Q: What does ML-r2SCAN meta-GGA give for CaAgAcF6 (calcium silver actinium fluoride) in P-31c?
A: The strongest infrared line's intensity is 795 km/mol.

Task: estimate the ML-r2SCAN meta-GGA result for Ba15Ta6Ga4Po4O44 in I-4m2.
Answer: strongest infrared line's intensity 7867 km/mol